# Approximate values from a learned model for known or invented materials

We ran ML-r2SCAN on AlCu2S4Sb [I-4, tetragonal] and found that its mean linear thermal expansion at 300 K is 10 ppm/K.

When PtRhZr6 [I4/mmm, tetragonal] is calculated with ML-r2SCAN, quasi-harmonic to first order, the mean linear thermal expansion at 300 K by r2SCAN is 8 10⁻⁶/K.

We ran ML-r2SCAN+rVV10, quasi-harmonic to first order on CdCs2Se4Sn [P2_1/c, monoclinic] and found that its mean linear thermal expansion at 300 K by r2SCAN is 26 10⁻⁶/K.

We ran ML-r2SCAN on MgO3Ti [R-3, rhombohedral] and found that its mean linear thermal expansion at 300 K is 8 ppm/K.

We ran ML-r2SCAN+rVV10 on Hg3Na2Se3Te [P-3m1, trigonal] and found that its mean linear thermal expansion at 300 K is 20 ppm/K.

When Hf3W2Se8S2 [I41/acd] is calculated with ML-r2SCAN+rVV10, the mean linear thermal expansion at 300 K is 9 ppm/K.

We ran ML-r2SCAN on NpO [Pm-3m, cubic] and found that its mean linear thermal expansion at 300 K is 11 ppm/K.

When HgTe4Zn3 [P-43m, cubic] is calculated with ML-r2SCAN, the mean linear thermal expansion at 300 K is 8 ppm/K.

We ran ML-r2SCAN, quasi-harmonic to first order on CNb [Pm-3m, cubic] and found that its mean linear thermal expansion at 300 K by r2SCAN is 7 10⁻⁶/K.

When HgMn4S5 [I4/m] is calculated with ML-r2SCAN, quasi-harmonic to first order, the mean linear thermal expansion at 300 K by r2SCAN is 18 10⁻⁶/K.

We ran ML-r2SCAN, quasi-harmonic to first order on Hf3Ho5Se8Zn [Ima2, orthorhombic] and found that its mean linear thermal expansion at 300 K by r2SCAN is 11 10⁻⁶/K.

When B14Ca8O43Zr7 [Amm2, orthorhombic] is calculated with ML-r2SCAN, quasi-harmonic to first order, the mean linear thermal expansion at 300 K by r2SCAN is 5 10⁻⁶/K.

We ran ML-r2SCAN+rVV10 on Ba3Ca16S5SrTe15 [C2/c, monoclinic] and found that its mean linear thermal expansion at 300 K is 14 ppm/K.

When Y4As3 [I-43d] is calculated with ML-r2SCAN, quasi-harmonic to first order, the mean linear thermal expansion at 300 K by r2SCAN is 13 10⁻⁶/K.

When Y2Mn2Si31RuRh2 [P41212] is calculated with ML-r2SCAN, quasi-harmonic to first order, the mean linear thermal expansion at 300 K by r2SCAN is 8 10⁻⁶/K.

When ZrSi2N4 [P21] is calculated with ML-r2SCAN, quasi-harmonic to first order, the mean linear thermal expansion at 300 K by r2SCAN is 3 10⁻⁶/K.

When Ca6Fe3H30Ru2Zn4 [P2_1, monoclinic] is calculated with ML-r2SCAN, quasi-harmonic to first order, the mean linear thermal expansion at 300 K by r2SCAN is 17 10⁻⁶/K.

We ran ML-r2SCAN, quasi-harmonic to first order on LiN3 [I4/mcm] and found that its mean linear thermal expansion at 300 K by r2SCAN is 40 10⁻⁶/K.

We ran ML-r2SCAN, quasi-harmonic to first order on Mg6TiO8 [Fm-3m] and found that its mean linear thermal expansion at 300 K by r2SCAN is 11 10⁻⁶/K.

We ran ML-r2SCAN, quasi-harmonic to first order on BCo2GeNd [I4/mmm, tetragonal] and found that its mean linear thermal expansion at 300 K by r2SCAN is 9 10⁻⁶/K.

When BaCaRuO5 [C2] is calculated with ML-r2SCAN+U, the mean linear thermal expansion at 300 K is 10 ppm/K.

We ran ML-r2SCAN on LuO4P [I4_1/a, tetragonal] and found that its mean linear thermal expansion at 300 K is 6 ppm/K.

When AgDy10Zn6Zr2 [Aem2, orthorhombic] is calculated with ML-r2SCAN, the mean linear thermal expansion at 300 K is 12 ppm/K.

We ran ML-r2SCAN, quasi-harmonic to first order on AcCoO6Te [P6_322, hexagonal] and found that its mean linear thermal expansion at 300 K by r2SCAN is 4 10⁻⁶/K.